formula & space group & case & theory & remark & (0/+) charge transition level above the VBM [eV] \\
\hline
SrSe & Fm-3m & interstitial Se & ML-DD-RSH-CAM & further charges may be stable & 0.59 \\
Zn4HgSe5 (zinc mercury selenide) & I-4m2, #119 & point defect Se_{Zn} & ML-r²SCAN with HSE06 band edges & further charges may be stable & 0.41 \\
Mg2Si2As3P & C2 & Nb on Si's site & ML-r²SCAN with HSE06 band edges & further charges may be stable & 0.79 \\
InGa3Sb4 (indium gallium antimonide) & P-43m, #215 & point defect Sb_{In} & ML-r²SCAN with HSE06 band edges & further charges may be stable & 0.57 \\